Estimated by a model fitted to DFT

Task: estimate the estimated hybrid DFT (HSE06) result for Al on Hf's site next to Cu on Hf's site in monoclinic HfO2 (P21/c).
Answer: binding energy (positive if they attract) (Fermi level at mid-gap) 0.18 eV

Q: What does estimated hybrid DFT (HSE06) give for Zr replacing Ga paired with Cd replacing Ga in α-GaN?
A: The binding energy (positive if they attract) (Cd_Ga(0) + Zr_Ga(+1) → Cd_Ga–Zr_Ga(+1)) is 0.17 eV.

Task: estimate the ML-hybrid DFT (HSE06) result for a C vacancy paired with Sn replacing Si in 4H-SiC.
Answer: binding energy (positive if they attract) (Sn_Si(0) + v_C(-2) → Sn_Si–v_C(-2)) 1.71 eV

Q: What does surrogate hybrid DFT (HSE06) give for Sc replacing Al paired with As replacing N in wurtzite AlN (P63mc)?
A: The binding energy (positive if they attract) (Fermi level at mid-gap) is -0.05 eV.

Q: What does ML-hybrid DFT (HSE06) give for Nb replacing Zr paired with Cl replacing O in monoclinic ZrO2?
A: The binding energy (positive if they attract) (Fermi level at the conduction band's bottom) is 0.53 eV.